Estimates, from a fitted model

Columns: ML-estimated electron affinity [eV]; ML-estimated thermal conductivity [W m⁻¹ K⁻¹]; ML-estimated indentation hardness [gigapascals]; ML-estimated enthalpy of formation ΔH_f [eV/atom]; ML-estimated mean atomic volume [Å³ per atom]
ordered Rb₀.₂₅Na₀.₇₅F is -0.29 3.8 0.63 -3.0 15.08
CsK₂Sn₀.₀₈Sb₀.₉₂ is 1.10 0.54 0.68 -0.53 40.2
GeS₀.₇Se₀.₃ is 4.04 1.4 1.4 -0.34 21.2
La₂S₂.₅₅O₀.₄₅ is 3.15 1.8 3.6 -2.7 23.8
Zn₀.₇₈Cu₀.₂₂O is 4.46 9 4.8 -1.6 11.53
Cl₃H₆NOPb is 2.60 0.61 0.72 -0.8 14.00
CdPt₃Se₆Te is 4.57 1.5 2.0 -0.39 22.0
BaGeRb₂Se₄ is 2.72 0.77 1.3 -1.4 32.8